Predictions of a model fitted to DFT for materials that may not exist (not calculations):

Calculations on X1 oxyorthosilicate-type La<sub>2</sub>SiO<sub>5</sub>(−101) covered by Nb(110) with ML-r2SCAN+rVV10 with HSE06 band edges yield an electron barrier of 1.94 eV. With ML-r2SCAN+rVV10 with HSE06 band edges, we obtain for Si<sub>3</sub>N<sub>4</sub>(10−10) (β-silicon nitride type) covered by Sc(0001) an electron barrier of 2.81 eV. Calculations on andalusite-type Al<sub>2</sub>SiO<sub>5</sub>(001) covered by W(110) with ML-r2SCAN+rVV10 with HSE06 band edges yield an electron barrier of 3.39 eV. With ML-r2SCAN+rVV10 with HSE06 band edges, we obtain for Ta(110) on Pb-ended PbTiO3(100) (tetragonal perovskite structure) an electron barrier of 0.49 eV. With ML-r2SCAN+rVV10 with HSE06 band edges, we obtain for rock salt-type NaF(001) covered by Sc(0001) an electron barrier of 1.52 eV. Calculations on ilmenite-type MgTiO<sub>3</sub>(0001) covered by Al<sub>3</sub>Sc(111) with ML-r2SCAN+rVV10 with HSE06 band edges yield an electron barrier of 0.88 eV. With ML-r2SCAN+rVV10 with HSE06 band edges, we obtain for In(101) on BaO-ended BaSnO3(001) (cubic perovskite structure) an electron barrier of -0.46 eV. With ML-r2SCAN+rVV10 with HSE06 band edges, we obtain for M′-fergusonite-type YTaO<sub>4</sub>(010) covered by Cr(110) an electron barrier of 1.13 eV. With ML-r2SCAN+rVV10 with HSE06 band edges, we obtain for CuZn(110) on LaGaO3(010) (orthorhombic perovskite structure) an electron barrier of 2.70 eV. Calculations on Ni(001) on CaZrO3(001) (orthorhombic perovskite structure) with ML-r2SCAN+rVV10 with HSE06 band edges yield an electron barrier of 1.85 eV. Calculations on SrO-terminated cubic perovskite-type SrTiO<sub>3</sub>(001) covered by RuAl(110) with ML-r2SCAN+rVV10 with HSE06 band edges yield an electron barrier of 0.70 eV. Calculations on Ti-terminated orthorhombic perovskite-type CaTiO<sub>3</sub>(010) covered by K(110) with ML-r2SCAN+rVV10 with HSE06 band edges yield an electron barrier of -0.10 eV. With ML-r2SCAN+rVV10 with HSE06 band edges, we obtain for berlinite-type AlPO<sub>4</sub>(10−12) covered by Au(001) an electron barrier of 3.31 eV. With ML-r2SCAN+rVV10 with HSE06 band edges, we obtain for monoclinic tungsten trioxide-type WO<sub>3</sub>(001) covered by Co(0001) an electron barrier of 0.19 eV. With ML-r2SCAN+rVV10 with HSE06 band edges, we obtain for Sn-terminated orthorhombic perovskite-type CaSnO<sub>3</sub>(010) covered by CuAu(101) an electron barrier of 1.61 eV. With ML-r2SCAN+rVV10 with HSE06 band edges, we obtain for orthorhombic perovskite-type CaZrO<sub>3</sub>(001) covered by Pd(001) an electron barrier of 2.51 eV. Calculations on Pb(001) on Sr2TiO4(001) (K2NiF4 structure) with ML-r2SCAN+rVV10 with HSE06 band edges yield an electron barrier of 0.99 eV. With ML-r2SCAN+rVV10 with HSE06 band edges, we obtain for Al<sub>2</sub>O<sub>3</sub>(11−20) (corundum type) covered by Ca(111) an electron barrier of 2.46 eV. Calculations on orthorhombic perovskite-type YAlO<sub>3</sub>(100) covered by Re(0001) with ML-r2SCAN+rVV10 with HSE06 band edges yield an electron barrier of 3.21 eV. With ML-r2SCAN+rVV10 with HSE06 band edges, we obtain for RuAl(110) on CaO(001) (rock salt structure) an electron barrier of 2.47 eV. Calculations on orthorhombic perovskite-type CaTiO<sub>3</sub>(001) covered by TiN(001) with ML-r2SCAN+rVV10 with HSE06 band edges yield an electron barrier of 0.07 eV. With ML-r2SCAN+rVV10 with HSE06 band edges, we obtain for fluorite-type BaF<sub>2</sub>(110) covered by Ag(111) an electron barrier of 4.21 eV. Calculations on Si<sub>3</sub>N<sub>4</sub>(0001) (β-silicon nitride type) covered by Al<sub>3</sub>Sc(111) with ML-r2SCAN+rVV10 with HSE06 band edges yield an electron barrier of 3.49 eV. Calculations on orthorhombic perovskite-type NaTaO<sub>3</sub>(120) covered by Cu(001) with ML-r2SCAN+rVV10 with HSE06 band edges yield an electron barrier of 0.11 eV.